Learned estimates of DFT results for real and hypothetical materials (not first-principles results):

At the ML-r²SCAN level, Al2CIn2O8 [P21/c] shows a shear modulus of 66 GPa.
According to ML-r²SCAN, intermetallic Pd2PtAl6 [P3m1] has a shear modulus of 54 GPa.
According to ML-r²SCAN, intermetallic Gd2Ir3Al9 [Cmcm] has a shear modulus of 91 GPa.
According to ML-r²SCAN, GeO4Sr2 [P21/c] has a shear modulus of 44 GPa.
At the ML-r2SCAN+rVV10 level, intermetallic Sr2RhGa [R3m] shows a shear modulus of 8 GPa.
At the ML-r2SCAN+rVV10 level, In3CuGe6Te2Se2 [I-42m] shows a shear modulus of 24 GPa.
According to ML-r2SCAN+U, F8FeSbSi2 [Cmmm] has a shear modulus of 10 GPa.
At the ML-r2SCAN+rVV10 level, Mg6O17Rb2S6Sr4 [P-1] shows a shear modulus of 32 GPa.
At the ML-r²SCAN level, intermetallic Au5Pt7 [Pmm2] shows a shear modulus of 38 GPa.
At the ML-r2SCAN+rVV10 level, Y6AuBr10 [P-1] shows a shear modulus of 15 GPa.
According to ML-r²SCAN, francium tungsten nitride (Fr3W2N5) [P31c] has a shear modulus of 15 GPa.
According to ML-r²SCAN, CCr6N3 [P1] has a shear modulus of 124 GPa.
According to ML-LDA, tantalum nickel silicide (Ta4NiSi) [C2/m] has a shear modulus of 112 GPa.
According to ML-r2SCAN+rVV10, Ge4H4O4Pb [P21/c] has a shear modulus of 11 GPa.
According to ML-r²SCAN, Ca4Nb2O12TiZr [P1] has a shear modulus of 83 GPa.
At the ML-r2SCAN+rVV10 level, Zr2IrRh [F-43m] shows a shear modulus of 29 GPa.